All values below are estimates from a machine-learned model of what the named method would give, not calculations or measurements. Some random noise has been added.

Based on ML-r2SCAN+rVV10, the relaxed interfacial work of separation for the Ru(0001)-on-MgO(001) interface carrying Si at 1/2 monolayer coverage (remark: this method failed a lab check: a work of adhesion's change between two substrates) is estimated at about 0.74 J/m².
According to ML-HSE06, the association energy (energy released on pairing) for neutral defects for the complex formed by substitutional Cr on the In site and substitutional Nb on the Zn site in monoclinic indium gallium zinc oxide (P2/m, no. 10, an ordered alloy) equals 0.4 eV.
Note on F on Ge's site next to interstitial Fe in zinc-blende SiGe (F-43m, an ordered alloy): binding energy (positive if they attract) (between neutral defects) with ML-HSE06 is 2.5 eV.
In the ML-r²SCAN description of an extra Sc atom between lattice sites at the interface between Ni₅Ga₃ (relaxed from COD 1523251) and Si(111) (remark: an idealized interface), the segregation energy (minimum dopant energy over interface sites minus its energy within the semiconductor) is -3.2 eV.
[ML-HSE06] The association energy for neutral pair from neutral constituents (positive if bound) for a complex of Mn at an interstitial site and a Cl-for-Te substitution in zinc telluride (#216) is 0.6 eV.
Estimated relaxed work of adhesion for the Au(001)/IrSi(011) interface with S at a dose of 6.0e14 cm^-2 (remark: not checked against measurements) (ML-r²SCAN): 0.5 J/m².
With ML-r2SCAN+rVV10, the interfacial work of separation (both surfaces relaxed, impurity retained by the one that binds it more strongly) for the Cu(111)/SrF₂(110) interface after the addition of 11.7 Zr atoms per square nanometre (remark: this method failed a lab check: a work of adhesion's change between two substrates) is 1.0 J/m².
The relaxed interfacial work of separation obtained with ML-r2SCAN+rVV10 for Ag(001)/Pd₂Si(112̄1) with 9.4 atoms of O per square nanometre between film and substrate (remark: this method has passed no lab check, and failed one on pairs that react) is 1.9 J/m².
With ML-r²SCAN, the dopant segregation energy (best interface site relative to the semiconductor interior, negative if the interface is preferred) for the NbC/Si(001) heterointerface hosting the Pt interstitial (remark: an idealized interface) is -2.64 eV.
